Machine-learning estimates, not calculations

the TiSe<sub>2</sub> (0001) [P-3m1]/NbN (10-10) [P-6m2] interface was studied in ML-r2SCAN+rVV10, where its work of separation equals 0.5 J/m².
Within ML-r2SCAN+rVV10, the Ni (110) [Fm-3m]/Ir<sub>4</sub>Si<sub>5</sub> (10-1) [P2<sub>1</sub>/m] interface is found to have a work of separation of 3.8 J/m².
Within ML-r2SCAN+rVV10, the Bi<sub>2</sub>Ru<sub>2</sub>O<sub>7</sub> (111) [Fd-3m]/Nb<sub>3</sub>Ge (111) [Pm-3n] interface is found to have a work of separation of 3.7 J/m².
the MgF<sub>2</sub> (101) [P4<sub>2</sub>/mnm]/AlSb (100) [F-43m] interface was studied in ML-r2SCAN+rVV10, where its work of separation equals 0.4 J/m².
Re(0001) on CoSi2(111) (fluorite structure) was studied in ML-r2SCAN+rVV10 (remark: this method has passed no lab check, and failed one on pairs that react), where its work of separation equals 4.4 J/m².
the ZrTe<sub>3</sub> (001) [P2<sub>1</sub>/m]/Co<sub>2</sub>MnGa (110) [Fm-3m] interface was studied in ML-r2SCAN+rVV10, where its work of separation equals 1.8 J/m².
Within ML-r2SCAN+rVV10, the LaMg<sub>3</sub> (100) [Fm-3m]/Zr<sub>3</sub>Al<sub>3</sub>C<sub>5</sub> (0001) [P6<sub>3</sub>/mmc] interface is found to have a work of separation of 1.9 J/m².
Within ML-r2SCAN+rVV10, the LuMg (110) [Pm-3m]/BaBiO<sub>3</sub> (111) [C2/m] interface (remark: this method failed a lab check: work of separation) is found to have a work of separation of 5.1 J/m².